Surrogate-model predictions

Y on Al's site next to interstitial H in α-Al2O3 was studied in ML-predicted HSE06, where its energy gain upon Y_Al(0) + H_i(-1) → Y_Al–H_i(-1) equals 0.45 eV.
Within ML-HSE06, Sc on W's site next to Se on S's site in bulk 2H-WS2 is found to have an association energy for Sc_W(-1) + Se_S(0) → Sc_W–Se_S(-1) of 0.01 eV.
Within ML-estimated HSE06, the Ge_Si-Na_i complex in β-Si3N4 is found to have an energy gain upon Ge_Si(-2) + Na_i(+1) → Ge_Si–Na_i(-1) of 2.02 eV.
The Ca_Al substitutional defect adjacent to an interstitial O atom in w-AlN was studied in ML-estimated HSE06, where its binding energy for Ca_Al(+1) + O_i(0) → Ca_Al–O_i(+1) equals 1.18 eV.
A nearest-neighbor pair of S replacing an O atom and a Ca atom occupying a Ge site in quartz-type GeO2 was studied in ML-estimated HSE06, where its complex binding energy for total charge +1 equals 3.52 eV.
The Al_Zr-Fe_Zr complex in monoclinic ZrO2 was studied in ML-estimated HSE06, where its energy released by the reaction Al_Zr(-1) + Fe_Zr(0) → Al_Zr–Fe_Zr(-1) equals 0.33 eV.
The Al_Hf-Al_Si complex in hafnon, HfSiO4 was studied in ML-predicted HSE06, where its binding energy (positive if they attract) (Al_Hf(-1) + Al_Si(-1) → Al_Hf–Al_Si(-2)) equals -0.13 eV.
A nearest-neighbor pair of Si on the Zn site and a C atom occupying a Zn site in wurtzite ZnO in P63mc was studied in surrogate HSE06, where its defect-pair binding energy for C_Zn(+2) + Si_Zn(+2) → C_Zn–Si_Zn(+4) equals -0.99 eV.
A complex of an As atom occupying a Zr site and Cd in place of one Si atom in ZrSiO4 in I41/amd was studied in ML-HSE06, where its binding energy of the pair in charge state -1 equals 1.45 eV.
Zr substituting for Mg paired with substitutional C on the Mg site at nearest-neighbour distance in rock-salt MgO was studied in ML-HSE06, where its binding energy of the pair in charge state -2 equals 3.1 eV.
Within ML-HSE06, the nearest-neighbour pair of the H_i defect and one H atom in an interstitial position in bixbyite In2O3 in Ia-3 is found to have a binding energy at E_F = mid-gap of -0.28 eV.
The Al_Hf substitutional defect adjacent to the As_Hf substitutional defect in o-HfO2 in Pca21 was studied in ML-predicted HSE06, where its binding energy at E_F = mid-gap equals 0.57 eV.